Properties predicted by machine learning for materials that may not exist (not calculations):

With ML-HSE06, we obtain for ScBO3 (space group Pnma) an estimated band-gap energy of 6.16 eV.